Approximate values from a learned model (not first-principles results)

crystal & functional & remark & effective work function [eV] \\
\hline
OsCr on top of amorphous ZrO2 & ML-r2SCAN & a learned potential made the glass; this method failed a lab check & 4.27 \\
Os3Pt on top of amorphous ZrO2 & ML-r2SCAN & a learned potential made the glass; this method failed a lab check & 4.66 \\
Hf3In on top of amorphous ZrO2, with 4.5 O/nm² at the interface & ML-r2SCAN & a learned potential made the glass; this method failed a lab check & 3.59 \\
ReTi on top of amorphous Al2O3 & ML-r2SCAN & a learned potential made the glass; this method failed a lab check & 3.80 \\
Be3Ir on top of amorphous Al2O3, with 2 O/nm² at the interface & ML-r2SCAN & a learned potential made the glass; this method failed a lab check & 3.85 \\
Ba3Al on amorphous Al2O3 with 2 O/nm² between them & ML-r2SCAN & a learned potential made the glass; this method failed a lab check & 3.11 \\
Sc3Sn on top of amorphous HfO2 & ML-r2SCAN & a learned potential made the glass; this method failed a lab check & 3.33 \\
InW on top of amorphous HfO2 & ML-r2SCAN & a learned potential made the glass; this method failed a lab check & 4.00 \\